Q: What does ML-DFT-r2SCAN give for K2BSbF10 in C2/c?
A: The hole mass is 37 mₑ.

Q: What does ML-r2SCAN with HSE06 band edges give for a gadolinium dopant on a titanium site (Gd_Ti) in TiO2 in P42/mnm (growth conditions giving the lowest defect formation energy) (remark: further charges may be stable)?
A: The formation energy with the Fermi level at midgap is 1.53 eV.